Estimates, from a fitted model

Columns: ML-estimated formation enthalpy [eV/atom]; ML-estimated coefficient of thermal conductivity [W/(cm K)]; ML-estimated melting point [K]
Ba1 Sc2 = -0.03 0.052 1172
Ge3 Y1 = -0.53 0.198 1240
Al1 Ca3 = -0.20 0.0496 1024
Ga5 Ti2 = -0.42 0.245 1362
Mg17 Sn4 = -0.14 0.403 814
Ca1 Te13 = -0.17 0.0199 718
Sn3 Zn7 = 0.00 0.481 569
Eu0.96Pr0.04ClO = -3.16 0.0308 1555
Co1 H2 Si1 = -0.12 0.174 879
As2H = 0.08 0.0378 505
Ti0.75Nb0.25C0.93 = -0.95 0.388 3291
gold(III) sulfide = 0.00 0.0308 761
Cu2 Ga3 Pd5 = -0.53 0.62 1234
Ag2 Cd1 I2 S1 = -0.45 0.00236 797
Mo4 Ti11 = -0.06 0.131 1711
Ca1 Mo1 O6 Pt1 = -1.91 0.0445 1535